formula, symmetry, theory, remark, result
MgLaSbO, P4/nmm, ML-r²SCAN shifted to the HSE06 gap, -, predicted absorption edge offset above E_g 0.88 eV
C7H3F2As, R-3m, ML-r²SCAN+rVV10, -, mean atomic volume 12 A^3/atom
ordered Mg3Zn4Al0.5Ga1.5, P-3m1, ML-DFT (r2SCAN), -, predicted band-gap energy (incl. SOC) 0.0 eV
Cl2RuN, R3m, ML-DFT (r2SCAN), -, reflectance at 450 nm 34 %
BaAs2Se4, Cc, ML-hybrid DFT (HSE06), -, "predicted direct gap E_g,dir with spin-orbit coupling included 2.0 eV"
TiCr2 on a ZnSe(110) substrate, -, ML-r²SCAN with HSE06 band edges, this method failed a lab check, p-type SBH 1.7 eV
C20H20F4P8O10, P-1, ML-r²SCAN+SOC, -, conduction-band spin-splitting coefficient α 0.000 eV Å
Na2HgSnF8, R-3m, ML-r²SCAN shifted to the HSE06 gap, -, Abbe coefficient 59